Task: estimate the ML-r2SCAN+rVV10 with HSE06 band edges result for Na2PtO2(011) (Immm) contacted by TaRu(110) (P4/mmm) (remark: this method failed a lab check).
Answer: φ_Bn 1.2 eV

Task: estimate the ML-r2SCAN+rVV10 with HSE06 band edges result for P21/m Pt6Si5(001) on P41212 TeO2(100) (remark: this method failed a lab check).
Answer: φ_Bn 1.8 eV

Q: What does ML-r2SCAN+rVV10 with HSE06 band edges give for TeO3(11-20) (R-3c) contacted by PtGe(101) (Pnma), lattice match 2 (remark: this method failed a lab check)?
A: The φ_Bn is -0.2 eV.

Task: estimate the ML-r2SCAN+rVV10 with HSE06 band edges result for HfZrO4(101) (P-1) [baddeleyite (-101)] contacted by MgCu2(110) (Fd-3m) (remark: this method failed a lab check).
Answer: φ_Bn 1.1 eV

Task: estimate the ML-r2SCAN+rVV10 with HSE06 band edges result for P6/mmm ThIr5(0001) on Cmc21 Rb2S3(110) (remark: this method failed a lab check).
Answer: φ_Bn 1.7 eV

Task: estimate the ML-r2SCAN+rVV10 with HSE06 band edges result for Cu2CTe3(010) (Cc) contacted by Ag(110) (Fm-3m) (remark: this method failed a lab check).
Answer: φ_Bn 0.6 eV

Task: estimate the ML-r2SCAN+rVV10 with HSE06 band edges result for RbO(011) (Immm) contacted by CuS(0001) (P6_3/mmc) (remark: this method failed a lab check).
Answer: φ_Bn 2.5 eV

Q: What does ML-r2SCAN+rVV10 with HSE06 band edges give for GdScO3(110) (Pnma) contacted by Ta3B2(111) (P4/mbm) (remark: this method failed a lab check; 4f levels left out)?
A: The φ_Bn is 2.4 eV.